A fitted model's guesses

With ML-r2SCAN meta-GGA, we obtain for amorphous SiO2/HfO2 with an oxide layer of Rb, at 3.6×10¹⁴ cations/cm² (remark: a learned potential made the glass; this method failed a lab check; the HfO2 is largely crystalline) a threshold voltage shift ΔV_th of -2.19 V.
With ML-r2SCAN with HSE06 band edges, we obtain for V_Ga in ordered LiCd0.5Zn1.5GaS4 [P1] (remark: further charges may be stable) a transition level ε(1+/0) measured from the VBM of 1.3 eV.
With ML-r2SCAN+rVV10 with HSE06 band edges, we obtain for a film of CoSi (100) (P2_13) on Ba2ZnN2 (001) (I4/mmm) (remark: this method failed a lab check) a Schottky barrier Φ_n of 0.6 eV.
With ML-RPBE, we obtain for the (001) surface of Sr3Cu2Sn3 [Cmcm] a RPBE-calculated adsorption energy E_ads for OH of -1.3 eV.
Calculations on Mn2GeTe6 [C2/m] with ML-HSE06 hybrid DFT yield a predicted bandgap energy of 0.0 eV.
Calculations on Sn dissolved in Cu at 700 K with ML-r2SCAN meta-GGA yield a free energy of solute segregation to grain boundaries of -0.6 eV.
With ML-r2SCAN meta-GGA, we obtain for Lu2I2Cl [C2/m] a static relative permittivity of 9.
Calculations on the (211) surface of Ca2GeSnO6 [Fm-3m] with ML-r2SCAN meta-GGA yield a VBM depth below vacuum of 6.2 eV.